Within ML-r2SCAN+rVV10, Co2NbSe3 (P21/m) is found to have a plasma frequency of 0.9 eV.